formula	space group	case	theory	result
monoclinic Na5TaO5	No. 15	-	ML-DFT-r2SCAN	formation energy from the elements -2.20 eV atom⁻¹
tri-alpha-PbO2-type ZnTa2O6	-	-	ML-DFT-r2SCAN	r2SCAN high-frequency relative permittivity 4.97
monolayer HfSe2 on Nb2CS2	-	-	ML-r2SCAN+rVV10	unrelaxed interfacial cleavage energy 0.28 J/m2
tetragonal Ca3AlO4F	No. 140	(101) face	ML-DFT-r2SCAN	ionisation energy 5.50 eV